Learned estimates of DFT results:

ML-r2SCAN meta-GGA predicts that double perovskite NaLaMgWO₆ in P2₁ (T = 300 K) has a median mean free path of heat carriers of 46 nm.

ML-r2SCAN meta-GGA gives Sm2HfS5 in Pbam (at 300 K) a median mean free path of heat carriers of 32 nm.

ML-r2SCAN meta-GGA gives NaH₂F₃ in C2 (T = 300 K) a median mean free path of heat carriers of 5 nm.

ML-r2SCAN meta-GGA predicts that Ba₂V₂O₇ in Cmmm (T = 300 K) has a median mean free path of heat carriers of 4 nm.

ML-r2SCAN meta-GGA predicts that La2RuTe6 in P21/c (at 300 K) has a median mean free path of heat carriers of 19 nm.

ML-r2SCAN meta-GGA gives Mg8Se7S in F-43m (at 300 K) a median mean free path of heat carriers of 139 nm.

ML-r2SCAN meta-GGA gives AgTiSi₂O₇ in C2 (T = 300 K) a median mean free path of heat carriers of 6 nm.

ML-r2SCAN meta-GGA gives Ba₃Y₂(CO₃)₅F₂ in C2/m (T = 300 K) a median mean free path of heat carriers of 14 nm.

ML-r2SCAN meta-GGA gives IrTaO₄ in I4₁md (T = 300 K) a median mean free path of heat carriers of 68 nm.

ML-r²SCAN+rVV10 predicts that Ca₂MgBi₂ in Cmc2₁ (T = 300 K) has a median mean free path of heat carriers of 26 nm.

ML-r2SCAN meta-GGA gives CaRuSO₆ in P3₂21 (T = 300 K) a median mean free path of heat carriers of 16 nm.

ML-r2SCAN meta-GGA predicts that NaSbTe₂ in I4̄2d (T = 300 K) has a median mean free path of heat carriers of 5 nm.

ML-r²SCAN+rVV10 gives C₁₂H₂₀N₂O₅ in P1̄ (T = 300 K) a median mean free path of heat carriers of 10 nm.

ML-r²SCAN+rVV10 gives Sn3Ge3Bi4O15 in P21 (at 300 K) a median mean free path of heat carriers of 19 nm.

ML-r2SCAN meta-GGA gives CaPtSO6 in P312 (at 300 K) a median mean free path of heat carriers of 42 nm.

ML-r²SCAN+rVV10 predicts that TaOF₃ in Aem2 (T = 300 K) has a median mean free path of heat carriers of 9 nm.

ML-r²SCAN+U gives SrGaMoAsO₇ in C2/c (T = 300 K) a median mean free path of heat carriers of 16 nm.

ML-r2SCAN meta-GGA predicts that RaB2WO7 in P-1 (at 300 K) has a median mean free path of heat carriers of 8 nm.

ML-r²SCAN+rVV10 predicts that CaV₂F₁₂ in P1̄ (T = 300 K) has a median mean free path of heat carriers of 2.6 nm.

ML-r²SCAN+U predicts that Mn₂PoF₄ in C2/c (T = 300 K) has a median mean free path of heat carriers of 13 nm.

ML-r²SCAN+rVV10 predicts that BaCaZnP₂ in C2/c (T = 300 K) has a median mean free path of heat carriers of 32 nm.

ML-r²SCAN+U gives RaMn2F6 in P-31m (at 300 K) a median mean free path of heat carriers of 13 nm.

ML-r²SCAN+rVV10 predicts that BeZnGe2As4 in P-1 (at 300 K) has a median mean free path of heat carriers of 267 nm.

ML-r2SCAN meta-GGA gives Pr₅Y₃O₁₂ in I2₁2₁2₁ (T = 300 K) a median mean free path of heat carriers of 121 nm.